{"compound": "Nd2SeS2", "space_group": "Immm", "method": "ML-HSE", "remark": "4f levels left out", "estimated bandgap energy [eV]": 2.69}
{"compound": "MnTeO3", "space_group": "Pnma", "method": "ML-HSE", "estimated bandgap energy [eV]": 3.89}
{"compound": "Zn3Se2Te", "space_group": "Cc", "method": "ML-DD-RSH-CAM with spin-orbit coupling", "estimated bandgap energy [eV]": 2.48}
{"compound": "IrAs3O9", "space_group": "P-1", "method": "ML-HSE", "estimated bandgap energy [eV]": 2.52}
{"compound": "Bi22TbThO32Cl8", "space_group": "P4mm", "method": "ML-HSE", "remark": "4f levels left out", "estimated bandgap energy [eV]": 1.58}
{"compound": "BaGd3YSi3O13", "space_group": "P63", "method": "ML-HSE", "estimated bandgap energy [eV]": 6.37}
{"compound": "Ge3Zn7H16", "space_group": "P-1", "method": "ML-DD-r2SCANH with spin-orbit coupling", "estimated bandgap energy [eV]": 3.84}
{"compound": "Na3(HF)2(HSO4)(SO4)", "space_group": "C2", "method": "ML-HSE", "estimated bandgap energy [eV]": 7.70}
{"compound": "Mg5ZnGe2O10", "space_group": "P-1", "method": "ML-HSE", "estimated bandgap energy [eV]": 4.58}
{"compound": "Li2Cu2ThS4", "space_group": "Pbam", "method": "ML-HSE", "estimated bandgap energy [eV]": 2.32}
{"compound": "BiPo2O5F", "space_group": "P63mc", "method": "ML-GW (G₀W₀@r2SCAN)", "estimated bandgap energy [eV]": 3.30}
{"compound": "Ba2Ni4Bi3Sb", "space_group": "P-4m2", "method": "ML-HSE", "estimated bandgap energy [eV]": 0.00}